| Compound | Symmetry | System | Functional | Remark | Result |
|---|---|---|---|---|---|
| monoclinic LiAgP2S6 | C2/m | (100) face | ML-r2SCAN+rVV10 | - | surface energy σ 0.19 J/m² |
| V3Ge on AlN(000-1) | - | - | ML-r2SCAN with HSE06 band edges | this method failed a lab check | Schottky barrier height for electrons 2.33 eV |
| Al/Si0.25Ge0.75 on Si0.5Ge0.5(001) | - | - | ML-HSE06+SOC | this method failed a lab check | valence-band offset (Al minus Si0.25Ge0.75) -0.75 eV |
| orthorhombic Y3Pd2Ga7 | Cmmm | - | ML-r2SCAN meta-GGA | - | heat of formation -0.74 eV/atom |